Neural-network predictions for known or invented materials (not simulated directly):

Compound	Method	Result
Al0.8125Ga0.1875P/AlP on GaAs(001)	ML-HSE06 + spin-orbit coupling	predicted energy gap of AlP 1.87 eV
In0.875Ga0.125As0.5Sb0.5/AlSb on GaSb(001)	ML-HSE06 + spin-orbit coupling	predicted energy gap of AlSb 1.46 eV
junction between In$_{0.5}$Al$_{0.5}$As$_{0.5}$Sb$_{0.5}$ and AlGaSb (75% Al), coherently strained to (001)-oriented GaSb	ML-HSE06 + spin-orbit coupling	predicted energy gap of Al$_{0.75}$Ga$_{0.25}$Sb 1.35 eV
junction between In$_{0.75}$Al$_{0.1875}$Ga$_{0.0625}$As$_{0.75}$Sb$_{0.25}$ and InAlAs (31.25% In), coherently strained to (001)-oriented InAs	ML-HSE06 + spin-orbit coupling	predicted energy gap of In$_{0.3125}$Al$_{0.6875}$As 1.22 eV
junction between CdMgS (6.25% Cd) and Al$_{0.875}$Ga$_{0.125}$As$_{0.5625}$P$_{0.4375}$, coherently strained to (110)-oriented GaAs	ML-HSE06 + spin-orbit coupling	predicted energy gap of Al$_{0.875}$Ga$_{0.125}$As$_{0.5625}$P$_{0.4375}$ 2.07 eV
junction between Al$_{0.3125}$Ga$_{0.6875}$As$_{0.25}$Sb$_{0.75}$ and InAs, coherently strained to (001)-oriented InP	ML-HSE06 + spin-orbit coupling	predicted energy gap of InAs 0.335 eV
Al0.25Ga0.75Sb/InAs0.5P0.5 on GaAs(001)	ML-HSE06 + spin-orbit coupling	predicted energy gap of InAs$_{0.5}$P$_{0.5}$ 0.88 eV
junction between Zn$_{0.0625}$Cd$_{0.9375}$S$_{0.75}$Se$_{0.25}$ and InAlAs (56.25% In), coherently strained to (110)-oriented InP	ML-HSE06 + spin-orbit coupling	predicted energy gap of In$_{0.5625}$Al$_{0.4375}$As 1.29 eV